All values below are estimates from a machine-learned model of what the named method would give, not calculations or measurements. Some random noise has been added.

This section concerns the Al_i defect at the amorphous SiO2/Si(001) interface (remark: an idealized interface; a learned potential made the glass), whose interfacial segregation energy (energy at the preferred interface site, taking the semiconductor interior as zero) in surrogate r2SCAN is -0.9 eV.
[surrogate r2SCAN] The interfacial dopant segregation energy for the As-on-Si substitution at the interface between ScNiSi and Si(111) (remark: an idealized interface) is -1.39 eV.
Note that the surrogate r2SCAN interface segregation energy (referenced to the dopant inside the semiconductor, negative if the best interface site attracts it) for substitutional Si on the Ge site at the Ge(111) face beneath a layer of C49-TiSi2 (remark: an idealized interface) is 0.4 eV.
Evaluating the segregation energy (energy change on moving the dopant from inside the semiconductor to its most stable interface site) for a single Pd interstitial at the HfN/SiGe(110) interface (remark: an idealized interface) with surrogate r2SCAN gives -1.59 eV.
